A fitted model's guesses for known or invented materials (not first-principles results)

- Zr2Sc2Si3Sn5Te4S in Cm: ML-r2SCAN+rVV10 volume 24.2 Å³/atom
- Cr3Ni3Pd in Cm: ML-r²SCAN states at Fermi level 0.87 per eV per atom
- Zn2CoFe3O8 in R-3m: ML-r2SCAN+U lead of parallel spins over the best other order -12 meV per magnetic atom
- Ag2GaAlTe4 in I-4: ML-r2SCAN+rVV10 and r2SCAN strongest infrared line's intensity 478 km/mol